Estimates from a network trained on simulations (not simulated directly):

ScTiMoPd in P2_1, monoclinic by ML-r2SCAN → average sound velocity 2.9 km s⁻¹
AlCr5 in Cmmm by ML-r2SCAN → transport spin polarization Pt 22 %